Machine-learning estimates, not calculations

With surrogate r2SCAN+rVV10, we obtain for R-3m Pt2Te3(0001) on Fd-3m Ti2C(111) a work of separation of 2.61 J/m².
Calculations on Pm-3m Fe4N(100) on F-43m GaSb(100) with surrogate r2SCAN+rVV10 (remark: this method failed a lab check: work of separation) yield a work of separation of 2.71 J/m².